Rough figures, taken from calculations and perturbed at random.

When a Bi2Se3(0001) [R-3m]/Sb2Te3(0001) [R-3m] junction is treated with approximate r²SCAN+rVV10 with HSE06 band edges, the conduction-band edge of Bi2Se3 above that of Sb2Te3 is -0.95 eV.
For a system consisting of a defect pair of the S vacancy and Se at the S position in molybdenite (molybdenum disulfide) (P63/mmc, no. 194) (remark: Se_S–v_S(-1) has its parts in two layers; at or just beyond a band edge in HSE06), the approximate DFT-r2SCAN (-/2-) thermodynamic transition level above the valence band edge is about 1.41 eV.
As for a defect pair of the O vacancy and Sc at the Mg position in rock-salt magnesium oxide, the complex binding energy (positive means attraction) for (Sc(Mg)-V(O))^{0} from Sc(Mg)^{0} + V(O)^{0} with approximate DFT-r2SCAN comes out at about 0.70 eV.
What does approximate DFT-r2SCAN give for the lowest energy found at a separation of 4.45 Å relative to the nearest-neighbor pair (charge state -4) of a defect pair of Ca at the Hf position and C at the O position in baddeleyite-type hafnium oxide? -0.75 eV.
The short answer is that the approximate DFT-r2SCAN per-defect segregation energy for the W Σ3(112) grain boundary with S substituted at the loose site (4× supercell) is about -0.32 eV.
Checked the approximate DFT-HSE06 shift of the VBO and CBO (AlAs − GaAs) for Cl as an interstitial at the interface of AlAs on GaAs(001) (1.56×10¹⁴ per cm²) and got 0.06 eV.
Turning to zinc sitting on aluminum or indium sites where the In0.5Al0.5As layer meets the underlying InP(001) (0.72×10¹⁴ cm⁻²), the approximate DFT-r2SCAN impurity segregation energy (interface minus bulk In0.5Al0.5As) amounts to about 0.04 eV.
The complex binding energy (positive means attraction) for neutral pair from neutral constituents obtained with approximate DFT-HSE06 for a defect pair of N at the O position and Ag at the Zn position in wurtzite zinc oxide is about 0.86 eV.
The (+/0) thermodynamic transition level above the valence band edge for a defect pair of the Ga vacancy and Si at the Ga position in wurtzite gallium nitride, according to approximate DFT-HSE06, is about 0.93 eV.
With the approximate r²SCAN with hybrid band edges functional, the valence-band edge of In2AsP above that of Si1O1.71N0.19 for a film of amorphous SiO1.71N0.19 on In2AsP (remark: a learned potential made the glass; this method failed its lab check) works out to 3.30 eV.
Method: approximate r²SCAN (VASP, relaxed); property: electron SBH shift; structure: the S-doped a-Ti0.50(Si,Ge)0.50/Si0.5Ge0.5 contact (sample 22, dopant on Ge site 4 in plane 1, next to 3 Ti, 2 Ge and 1 Si); value: about -0.1 eV.
Modelling magnesium sitting on aluminum or gallium sites where the Al0.25Ga0.75N layer meets the underlying GaN(0001) (2.85×10¹⁴ cm⁻²) with approximate DFT-r2SCAN, one finds that the energy of the impurity replacing Ga in the third atomic layer of GaN with respect to the main interface site is about -0.01 eV.
At the approximate HSE06 + spin-orbit coupling level, the valence-band edge of Hg0.5Cd0.3125Mg0.1875Se above that of GaSb for Hg0.5Cd0.3125Mg0.1875Se/GaSb on GaSb(110) is about -1.20 eV.
The approximate DFT-HSE06 functional places the impurity segregation energy (interface minus bulk Si0.25Ge0.75) for Se_Ge or Se_Si at the Ge/Si0.25Ge0.75(001) heterointerface (1.59×10¹⁴ cm⁻²) (remark: the alloy is an ordered stand-in) at about 0.05 eV.
In approximate DFT-r2SCAN, the complex binding energy (positive means attraction) for (As(N)-P(N))^{+} from As(N)^{+} + P(N)^{0} associated with As on N's site next to P on N's site in wurtzite GaN (P63mc) is -0.3 eV.
